crystal, functional, density (d) [g/cm^3]
amorphous Ge13Si13Te51Se23, an ML model of a learned potential, 4.55
amorphous Ga30Ni52Te18, an ML model of a learned potential, 4.74
amorphous Ge7As11Te52S30, an ML model of a learned potential, 4.61
amorphous Al45Sr36Mo19 oxide, an ML model of a learned potential, 3.89
amorphous As38Si32S30, an ML model of a learned potential, 2.90
amorphous Ge29Al14As9S34Se14, an ML model of a learned potential, 3.59
amorphous Ge40Sb23Te37, an ML model of a learned potential, 5.58
amorphous Ge42Si17S41, an ML model of a learned potential, 3.05
amorphous 87SiO2-6.8Al2O3-6.2Ta2O5 (mol%), an ML model of a learned potential, 2.75
amorphous Si71Al24Y5 oxynitride with 14% N, an ML model of a learned potential, 2.61
amorphous Ge51S49, an ML model of a learned potential, 3.64
amorphous Sb14As20Se66, an ML model of a learned potential, 4.62
amorphous Ta50Si32La18 oxynitride with 40% N, an ML model of a learned potential, 6.09
amorphous As30Ga15Te55, an ML model of a learned potential, 5.25
amorphous Ge35Se51Te14, an ML model of a learned potential, 4.40
amorphous Si0.53Sr0.47O0.846N0.456, an ML model of a learned potential, 3.68